ML estimates for known or invented materials.

compound & space group & case & functional & result \\
\hline
Y2Cu(SO4)2(TeO3)2 & P-1 & - & ML-HSE06 & n_max − n_min 0.11 \\
Au(001) on ZnAl2O4(001) (spinel structure) & - & - & ML-r2SCAN+rVV10 & interfacial distance 2.4 Å \\
Ba2 Co4 F16 Mg1 Zn1 & P-1, no. 2 & calculated at 300 K & ML-r2SCAN+U & median v_g of heat-carrying phonons 2.2 km s⁻¹ \\
Mg9Mn6Zn8Ga4 & P1 & - & ML-r2SCAN & Young's modulus of elasticity 95 GPa \\
SrCaSnN & Cmcm & - & ML-r2SCAN & bulk modulus of elasticity 49 GPa \\
Al1 Mo1 V2 & P4/mmm, no. 123 & - & ML-r2SCAN & density of states at the Fermi energy 0.63 per eV per atom \\
As8 Cs4 Ga1 Sm3 Zn4 & C2/m, no. 12 & - & ML-r2SCAN+rVV10 shifted to the HSE06 gap & index of refraction for c-polarized light (589 nm) 3.5 \\
Al1 B2 Gd1 N4 & Pmm2, no. 25 & - & ML-r2SCAN & elastic constant C44 76 GPa \\
Ag2In2GeS6 & Cc & - & ML-r2SCAN & hole polaron binding energy 44 meV \\
Ca2 F2 O9 Ti4 & C2/m, no. 12 & - & ML-r2SCAN & sub-gap reflectivity R 0.12 \\
AlTlInPtO6 & Imma & at 300 K & ML-r2SCAN+U & lattice thermal diffusivity 1.9 mm²/s \\